Crystal	Space group	System	Method	Remark	Result
CrMg4N4Se	I-4, #82	-	ML-r2SCAN+rVV10	-	estimated energy gap 1.52 eV
NiP4H6ClO7	P2, #3	-	ML-HSE06	-	estimated energy gap 4.94 eV
Be(0001) deposited on TiO2(110) (rutile type)	-	-	ML-r2SCAN+rVV10 with HSE06 band edges	-	n-type Schottky barrier 0.38 eV
Y3AmInAgO9	P63cm	(11-20) surface, from the bulk band edges	ML-HSE06	-	valence band maximum below the vacuum level 5.67 eV
Pd5Sc2Ge3(1 1 0) surface	Cmc21, #36	-	ML-r²SCAN	-	surface energy 1.33 J/m2
Sb0.54Te0.39Ge0.07 glass	-	-	ML-r2SCAN with HSE06's shift	a learned potential made the glass; this method failed a lab check	estimated E_g (Tauc) 0.36 eV
KLi2PSe4	P-421c	-	ML-r2SCAN+rVV10	-	estimated energy gap 1.66 eV
hafnium	P6/mmm, #191	dilute Sn impurity	ML-r²SCAN	-	solution energy relative to the elemental solute -0.74 eV
AuCa6N3Br2	P-3m1, #164	-	ML-r²SCAN	-	hole effective mass m_p* 7.3 m_e
Ca2Cu5Au5	P-3	-	ML-r²SCAN	-	estimated energy gap 0.00 eV
Mo5W5V2	C2/m, #12	-	ML-r²SCAN	without LO-TO splitting	maximum zone-center phonon frequency (no LO-TO splitting) 304 cm⁻¹
amorphous Zr71Y22Si7 oxynitride with 20% N	-	-	ML-r2SCAN+rVV10	a learned potential made the glass	formation energy per atom -3.24 eV per atom
Cr3AgAs2Se2	Fmm2, #42	neutral Ag-site vacancy (V_Ag), at the Ag-rich extreme	ML-r2SCAN+rVV10	-	energy of formation 0.16 eV
amorphous Sc0.6Zr0.4O1.7 on 4H-SiC	-	-	ML-r2SCAN with hybrid band edges	a learned potential made the glass; this method failed a lab check	electron tunneling barrier 0.46 eV
Pr2SrSi2S8	Cc, #9	-	ML-r2SCANh	-	static dielectric constant ε_0 13.3
largely disordered AlCd on amorphous HfO2 with 7 O/nm² between them	-	-	ML-r²SCAN	a learned potential made the glass; this method failed a lab check	effective workfunction Φ_eff 3.81 eV
BaO(100) contacted by MgPd(100)	-	-	ML-r2SCAN+rVV10 with HSE06 band edges	this method failed a lab check	n-type Schottky barrier 0.95 eV
Al3RhY(1 0 0) surface	Pnma, #62	-	an ML model of the study of adsorption in HSE06+D4 (starting from r2SCAN+rVV10's structures)	-	adsorption energy ΔE_O calculated with HSE06+D4 -2.63 eV
MoTaCN(1 0 1) surface	C2/m, #12	-	ML-BEEF-vdW, on RPBE's structures	-	E_ads(O) from BEEF-vdW -1.27 eV
titanium(III) phosphate	Cmcm, #63	-	ML-r2SCAN+U and HSE06	-	static dielectric constant ε_0 8.5
Sn3GeTe4	R3m, #160	-	ML-r2SCAN+rVV10, quasi-harmonic to first order	-	α_V/3 at 300 K (r2SCAN) 14.6 10⁻⁶/K
Ga6Ca5O14	Cmc21, #36	-	ML-r²SCAN	-	static dielectric constant ε_0 10.4
Ir3Ba4O10	P21/c, #14	-	ML-r²SCAN	-	intraband plasma frequency 0.72 eV
TlK2F5	Pnma, #62	-	ML-r²SCAN	-	m_e* 0.83 m_e